# Learned estimates of DFT results for materials that may not exist (not simulated directly)

NbNi3Si4TiZr8 (Pm), (10-2) facet; ML-RPBE; DFT-RPBE adsorption energy E_ads of Cl -2.5 eV
ordered Ni3In3.5Ga3.5 (R3m); ML-r2SCAN; plasma frequency 5.2 eV
Au2CTa2 (P-3m1), (20-21) facet; ML-r2SCAN; surface energy σ 1.8 J m-2
CaI6Mg2 (Pnnm), temperature: 300; ML-r2SCAN; Tr(κL)/3 of the isotopically pure material at 300 K (BTE, r2SCAN functional) 0.7 W/mK
silver(110) contact to monolayer gallium selenide; ML-r2SCAN+rVV10; energy per unit area to separate the interface into unrelaxed slabs 0.5 J m-2
crystalline Nb3ZrC4 on amorphous ZrO2; ML-r2SCAN (remark: a learned potential made the glass; this method failed a lab check); eWF 4.0 eV
ordered Ga0.25Al0.75P (P-43m), Mg_Ga defect; ML-r2SCAN with HSE06 band edges (remark: further charges may be stable); acceptor level (0/1-) above Ev 0.1 eV
amorphous SiO2/HfO2 with a mixed-oxide dipole layer (50% Ba, 50% Zr); ML-r2SCAN (remark: a learned potential made the glass; this method failed a lab check; the HfO2 is largely crystalline); Vth shift -0.86 V
CaCuSTe2Y (Cmcm), Cu_i diffusion, ion charge: 1, path: the easiest; ML-r2SCAN on a learned potential's paths; diffusion barrier 0.3 eV
calcium titanium trioxide (CaTiO3) (Pm-3m); ML-vdW-DF-cx; estimated bandgap energy 2.0 eV
hexagonal Ti3Se4(11-20) on a β-Lu2Si2O7(110) substrate; ML-r2SCAN+rVV10 with HSE06 band edges (remark: this method failed a lab check); Ec − EF at the interface 2.2 eV
a-AlSiScOx (Al:Si:Sc = 59:29:12); ML-HSE06 (remark: a learned potential made the glass); estimated band gap including tail states 5.6 eV